Surrogate-model predictions

P63/mmc Pt2Si3(0001) on R-3m Bi4Se3(0001) was studied in ML-r2SCAN+rVV10, where its work of interfacial separation equals 1.05 J m-2.
Within ML-r2SCAN+rVV10, LaRh (010) (Cmcm) grown on ZnSnP2 (110) (I-42d) (remark: this method failed a lab check: work of separation) is found to have a work of interfacial separation of 1.77 J m-2.
Sc3InN (100) (Pm-3m) grown on Ni3Si (100) (Pm-3m) was studied in ML-r2SCAN+rVV10, where its work of interfacial separation equals 3.88 J m-2.
HfB12 (100) (Fm-3m) grown on LaMg3 (100) (Fm-3m) was studied in ML-r2SCAN+rVV10, where its work of interfacial separation equals 3.21 J m-2.
Within ML-r2SCAN+rVV10, the N-terminated TaN (10−12) (tungsten carbide structure)/Nb (110) interface (remark: this method has passed no lab check, and failed one on pairs that react) is found to have a work of separation (WoS) of 3.85 J m-2.
Within ML-r2SCAN+rVV10, Sr(111) on RuO2(101) (rutile structure) (remark: this method has passed no lab check, and failed one on pairs that react) is found to have a work of separation (WoS) of 2.8 J m-2.
Within ML-r2SCAN+rVV10, I4/mmm HfH2(112) on R-3m RbYS2(10-11) (remark: this method failed a lab check: work of separation) is found to have a work of interfacial separation of 0.87 J m-2.
Within ML-r2SCAN+rVV10, C2/m TaTe2(20-1) on Fd-3m LaPt2(111) is found to have a work of interfacial separation of 1.62 J m-2.
Within ML-r2SCAN+rVV10, P-4m2 InGaP2(100) [zincblende (110)] on R-3m CaCN2(11-20) is found to have a work of interfacial separation of 0.9 J m-2.
Within ML-r2SCAN+rVV10, BaCu2O2 (001) (I41/amd) grown on Mg3NF3 (100) (Pm-3m) is found to have a work of interfacial separation of 1.64 J m-2.
Within ML-r2SCAN+rVV10, MgAu (111) (Pm-3m) grown on TlBiTe2 (0001) (R-3m) (remark: this method failed a lab check: work of separation) is found to have a work of interfacial separation of 0.8 J m-2.
Within ML-r2SCAN+rVV10, the BeAl2O4 (100) (olivine structure)/Ca (001) interface (remark: this method failed a lab check: a work of adhesion's change between two substrates) is found to have a work of separation (WoS) of 1.81 J m-2.